Surrogate-model predictions for materials that may not exist.

- Rh3PdAg3O8 in C2: ML-r²SCAN shifted to the HSE06 gap predicted blueshift of the absorption onset from the bandgap 0.140 eV
- CdAgInCl6 in P-31c: ML-r²SCAN+U shifted to the HSE06 gap index of refraction at 589 nm for light polarized perpendicular to the c-axis 1.91
- Mg2Sb2O7 in Fd-3m, temperature: 300 K: ML-r2SCAN heat-capacity-weighted relative anharmonic linewidth (% of phonon frequency) 4.66
- Pt3Ir2Bi2 in R-3m, V_Ir⁰: ML-r2SCAN ΔM_tot per vacancy 0.001 μB